Ba4HfO6 (No. 167) by ML-r²SCAN → κL (avg., isotopically pure, 300 K, r2SCAN-BTE) 2.22 W m⁻¹ K⁻¹
Na6GaAs3 (P-1), temperature: 300 by ML-r²SCAN → κL (avg., isotopically pure, 300 K, r2SCAN-BTE) 0.76 W m⁻¹ K⁻¹
BaCeAsP (No. 216), for T = 300 K by ML-r²SCAN → phonon thermal conductivity of the isotopically pure crystal 6.9 W m⁻¹ K⁻¹
Sr3YCoO6 (No. 167), for T = 300 K by ML-r2SCAN+U → phonon thermal conductivity of the isotopically pure crystal 7.6 W m⁻¹ K⁻¹
Ba2SrSn3Te6 (No. 83) by ML-r2SCAN+rVV10 → κL (avg., isotopically pure, 300 K, r2SCAN-BTE) 0.67 W m⁻¹ K⁻¹
CdGa2S4 (R-3m), at 300 K by ML-r2SCAN+rVV10 → phonon thermal conductivity of the isotopically pure crystal 8.3 W m⁻¹ K⁻¹
Hg3BeTe4 (No. 121), temperature: 300 by ML-r2SCAN+rVV10 → κL (avg., isotopically pure, 300 K, r2SCAN-BTE) 0.62 W m⁻¹ K⁻¹
Al4ZrGe2O12 (No. 12), temperature: 300 by ML-r²SCAN → κL (avg., isotopically pure, 300 K, r2SCAN-BTE) 19.1 W m⁻¹ K⁻¹
ordered Mg0.25Hg0.75As4 (No. 4), temperature: 300 by ML-r²SCAN → κL (avg., isotopically pure, 300 K, r2SCAN-BTE) 0.43 W m⁻¹ K⁻¹
Sr6Zr7Si14O48 (No. 148), for T = 300 K by ML-r²SCAN → phonon thermal conductivity of the isotopically pure crystal 2.07 W m⁻¹ K⁻¹
yttrium sesquitelluride (No. 11), for T = 300 K by ML-r2SCAN+rVV10 → phonon thermal conductivity of the isotopically pure crystal 2.44 W m⁻¹ K⁻¹
SrSnSi3O9 (No. 188), for T = 300 K by ML-r²SCAN → phonon thermal conductivity of the isotopically pure crystal 3.6 W m⁻¹ K⁻¹
Cs6Zr3Cd3Se4O8 (No. 4) by ML-r2SCAN+rVV10 → κL (avg., isotopically pure, 300 K, r2SCAN-BTE) 0.56 W m⁻¹ K⁻¹
Ag2CdGeSe3S (No. 31), temperature: 300 by ML-r²SCAN → κL (avg., isotopically pure, 300 K, r2SCAN-BTE) 0.51 W m⁻¹ K⁻¹
Ba4HfS6 (R-3c), at 300 K by ML-r2SCAN+rVV10 → phonon thermal conductivity of the isotopically pure crystal 1.73 W m⁻¹ K⁻¹
NbPtIn (No. 216), for T = 300 K by ML-r²SCAN → phonon thermal conductivity of the isotopically pure crystal 17.2 W m⁻¹ K⁻¹
CaAl4SiN6 (P21), temperature: 300 by ML-r²SCAN → κL (avg., isotopically pure, 300 K, r2SCAN-BTE) 29.5 W m⁻¹ K⁻¹
MgSiAsP (No. 9), temperature: 300 by ML-r²SCAN → κL (avg., isotopically pure, 300 K, r2SCAN-BTE) 18.4 W m⁻¹ K⁻¹
SrBiZnVO6 (Pnma), at 300 K by ML-r²SCAN → phonon thermal conductivity of the isotopically pure crystal 1.61 W m⁻¹ K⁻¹
K2YScO4 (No. 166), temperature: 300 by ML-r²SCAN → κL (avg., isotopically pure, 300 K, r2SCAN-BTE) 6.9 W m⁻¹ K⁻¹
ordered BeTe0.5S0.5 (No. 17), for T = 300 K by ML-r²SCAN → phonon thermal conductivity of the isotopically pure crystal 31.9 W m⁻¹ K⁻¹
Sr2ErSbO6 (P21/c) by ML-r²SCAN → κL (avg., isotopically pure, 300 K, r2SCAN-BTE) 3.7 W m⁻¹ K⁻¹
CrHgBi2H2Cl12 (No. 2), for T = 300 K by ML-r2SCAN+U → phonon thermal conductivity of the isotopically pure crystal 0.50 W m⁻¹ K⁻¹
Ca5SnS6 (No. 12) by ML-r2SCAN+rVV10 → κL (avg., isotopically pure, 300 K, r2SCAN-BTE) 4.8 W m⁻¹ K⁻¹